ML estimates for possibly hypothetical materials (not calculations).

When Zr₆NbRu₅ (space group Immm) is calculated with ML-r2SCAN meta-GGA, the rms Fermi velocity is 4.82 ×10⁵ m/s.
We ran ML-r2SCAN meta-GGA on TiRh₃Si₂ (space group P4/mmm) and found that its rms Fermi velocity is 4.92 ×10⁵ m/s.
When Sr₁₂Al₅Sn₂ (space group C2/m) is calculated with ML-r2SCAN+rVV10, the rms Fermi velocity is 2.50 ×10⁵ m/s.
When Cu₃Ni (space group Pmmn) is calculated with ML-r2SCAN meta-GGA, the rms Fermi velocity is 5.92 ×10⁵ m/s.
We ran ML-r2SCAN meta-GGA on LaGa₃ (space group P6₃/mmc) and found that its rms Fermi velocity is 6.52 ×10⁵ m/s.
We ran ML-r2SCAN meta-GGA on HfCu₂Se₂S₂ (space group P4/mmm) and found that its rms Fermi velocity is 3.86 ×10⁵ m/s.
We ran ML-r2SCAN meta-GGA on La₅In₅Si₂Sn₃Ge₅ (space group Pmmm) and found that its rms Fermi velocity is 6.40 ×10⁵ m/s.
When La₂FeIrRh (space group Cmce) is calculated with ML-r2SCAN meta-GGA, the rms Fermi velocity is 3.08 ×10⁵ m/s.
We ran ML-r2SCAN meta-GGA on LaPt₄Ge₂ (space group R3̄m) and found that its rms Fermi velocity is 6.29 ×10⁵ m/s.
When Mn₃CuGe₂ (space group Ibam) is calculated with ML-r2SCAN meta-GGA, the rms Fermi velocity is 3.38 ×10⁵ m/s.
When Ca₄Cd₃Sn (space group I4/mmm) is calculated with ML-r2SCAN meta-GGA, the rms Fermi velocity is 6.65 ×10⁵ m/s.
We ran ML-r2SCAN meta-GGA on CaRh6Sn6 (space group Immm) and found that its rms Fermi velocity is 5.97 ×10⁵ m/s.
We ran ML-r2SCAN meta-GGA on Ir₄Pt (space group R3̄m) and found that its rms Fermi velocity is 6.35 ×10⁵ m/s.
We ran ML-r2SCAN+U on KSr₃Ti₈Fe₂PtO₂₅ (space group C2/m) and found that its rms Fermi velocity is 1.40 ×10⁵ m/s.
We ran ML-r2SCAN+rVV10 on Sr₈GeAs₃Se₄ (space group R3̄m) and found that its rms Fermi velocity is 2.62 ×10⁵ m/s.
When NbAlIn3Fe6 (space group R3m) is calculated with ML-r2SCAN meta-GGA, the rms Fermi velocity is 2.65 ×10⁵ m/s.
We ran ML-r2SCAN+U on Tl₂NiCrO₆ (space group P2₁/c) and found that its rms Fermi velocity is 1.75 ×10⁵ m/s.
When AgAuV (space group Cm) is calculated with ML-r2SCAN meta-GGA, the rms Fermi velocity is 4.22 ×10⁵ m/s.
When Sc5Si3N2 (space group R-3m) is calculated with ML-r2SCAN meta-GGA, the rms Fermi velocity is 5.17 ×10⁵ m/s.
When Ta₁₄In₂Co₈Cu₇Ag (space group P1) is calculated with ML-r2SCAN meta-GGA, the rms Fermi velocity is 1.80 ×10⁵ m/s.
When La₂Y₃Sc₂BiRh₃ (space group C2/m) is calculated with ML-r2SCAN meta-GGA, the rms Fermi velocity is 2.39 ×10⁵ m/s.
We ran ML-r2SCAN meta-GGA on TcIn4 (space group Cm) and found that its rms Fermi velocity is 3.26 ×10⁵ m/s.
We ran ML-r2SCAN meta-GGA on TiTa5Ru6 (space group Immm) and found that its rms Fermi velocity is 3.57 ×10⁵ m/s.
When ScCu₃Au₃ (space group Cmmm) is calculated with ML-r2SCAN meta-GGA, the rms Fermi velocity is 6.44 ×10⁵ m/s.
When Rb₂UPuS₄ (space group P2/m) is calculated with ML-r2SCAN+rVV10, the rms Fermi velocity is 1.27 ×10⁵ m/s.
We ran ML-r2SCAN meta-GGA on Y₃Pd₂Al₉ (space group Immm) and found that its rms Fermi velocity is 4.79 ×10⁵ m/s.
When Ni₃Au₁₁ (space group Immm) is calculated with ML-r2SCAN meta-GGA, the rms Fermi velocity is 5.46 ×10⁵ m/s.
When Gd₃IrGa₃Ge₂ (space group P6̄2m) is calculated with ML-r2SCAN meta-GGA, the rms Fermi velocity is 4.80 ×10⁵ m/s.
When SnAg₂In (space group Fm3̄m) is calculated with ML-r2SCAN meta-GGA, the rms Fermi velocity is 13.1 ×10⁵ m/s.
We ran ML-r2SCAN meta-GGA on Ba16Ir3RhCN3 (space group I4/m) and found that its rms Fermi velocity is 2.26 ×10⁵ m/s.
We ran ML-r2SCAN meta-GGA on Ba₁₆Y₄Mg₃Al (space group C2/m) and found that its rms Fermi velocity is 1.71 ×10⁵ m/s.
We ran ML-r2SCAN meta-GGA on Sr2PtGe3 (space group Pmm2) and found that its rms Fermi velocity is 5.59 ×10⁵ m/s.